Within ML-r²SCAN+rVV10 with HSE06 band edges, LaGaO3(120) covered by Cr(110) is found to have an n-type barrier height of 1.78 eV.

Within ML-r²SCAN, hexagonal TaNb2 (space group #194) is found to have an estimated band gap E_g of 0.00 eV.

Within ML-r²SCAN+rVV10, Au(001) on Al-ended AlB2(10−14) (aluminium diboride structure) (remark: this method failed a lab check) is found to have a W_sep of 2.65 J/m².

a-Ta-H (36 at.% H, balance Ta, 1.936 g/cc) was studied in ML-r²SCAN+rVV10 (remark: a learned potential made the glass), where its formation energy relative to the pure elements equals -0.01 eV/atom.

a-MgSiON (24.3 at.% Mg, 17.6 at.% Si, 55.2 at.% O and 2.9 at.% N) was studied in ML-r²SCAN+rVV10 (remark: a learned potential made the glass), where its formation energy relative to the pure elements equals -2.89 eV/atom.

A La-on-Sr substitution in hexagonal Sr3GaN3 (space group #176) was studied in ML-r²SCAN with HSE06 band edges (remark: further charges may be stable), where its (0/1+) level relative to the valence band maximum equals 1.39 eV.

Within an ML model of a learned potential, amorphous silicon calcium magnesium oxide (Si0.45Ca0.35Mg0.2O1.45) is found to have a ρ of 2.91 g/cm3.

P4132 Ta3Al2C(110) on Fm-3m MgS(100), fit 2 was studied in ML-r²SCAN+rVV10 with HSE06 band edges (remark: this method failed a lab check), where its n-type barrier height equals 1.05 eV.